Predictions of a model fitted to DFT for materials that may not exist:

At the ML-r2SCAN+U+rVV10 level, Na2Co2(C2O4)3·2H2O (P21/c) shows a ΔHf of -1.35 eV/atom.